Estimated by a model fitted to DFT

P6/mmm ZrB2(10-11) on Fm-3m KBr(110); estimated r²SCAN+rVV10 (remark: this method failed a lab check: work of separation); ideal work of separation: 0.6 J/m²
Pb(111) on YTaO₄(1̄11); estimated r²SCAN+rVV10 (remark: this method failed a lab check: a work of adhesion's change between two substrates); ideal work of separation: 0.4 J/m²